B₂NaPb₂(001) [I4/mmm, no. 139] | ML-RPBE | ΔE_N (RPBE): 1.33 eV
GeMg₄Rh₅(113) [P4/mmm, no. 123] | an ML model of the study of adsorption in HSE06 (starting from r2SCAN's structures) | N adsorption energy (HSE06): -0.42 eV
GaNa₂Sn₂Y(011) [P2₁/c, no. 14] | ML-RPBE | CO adsorption energy (RPBE): -0.55 eV
AgHgAlTe3 [Cm], (010) surface | an ML model of the study of adsorption in HSE06+D4 (starting from r2SCAN's structures) | E_ads(S) from HSE06+D4: 0.16 eV
Ta2Mn2C3 [C2/m], (31-1) surface | ML-DFT (r2SCAN) | r2SCAN E_ad(OH): -1.24 eV
Ca₃Ga₂Si₂(103) [Immm, no. 71] | ML-RPBE | ΔE_H (RPBE): -0.30 eV
MnPtRuV(001) [Pmmm, no. 47] | an ML model of the study of adsorption in HSE06 (starting from r2SCAN's structures) | O adsorption energy (HSE06): -1.05 eV
magnesium polonide (MgPo) [F4̄3m, no. 216], (100) face | an ML model of the study of adsorption in HSE06 (starting from r2SCAN's structures) | O adsorption energy (HSE06): 0.89 eV
nickel(III) sulfide (Ni₂S₃) [Pmmn, no. 59], (001) face | ML-DFT (r2SCAN) | hydrogen adsorption energy calculated with the r²SCAN functional: 0.24 eV
BiLa₆PRh₁₆(011̄2) [P3̄m1, no. 164] | an ML model of the study of adsorption in HSE06+D4 (starting from r2SCAN's structures) | E_ads(H) from HSE06+D4: -1.10 eV
dysprosium tungstate (Dy₂W₃O₁₂) [P4̄2₁m, no. 113], (102) face | ML-RPBE | ΔE_S (RPBE): 1.07 eV
CuNb₆Rh(100) [P4/mmm, no. 123] | ML-DFT (r2SCAN) | hydrogen adsorption energy calculated with the r²SCAN functional: -1.04 eV
GaIrU(210) [Pnma, no. 62] | ML-RPBE | ΔE_H (RPBE): -0.37 eV
FeRu₅Ti₆(110) [Immm, no. 71] | ML-RPBE | ΔE_Cl (RPBE): -2.11 eV
Ba₂Pd₃PtSb₂Tl₂(112̄) [Pm, no. 6] | ML-RPBE | OOH adsorption energy (RPBE): 2.94 eV
Co₃Cu₆Ge(151) [Cmmm, no. 65] | ML-RPBE | ΔE_H (RPBE): -0.38 eV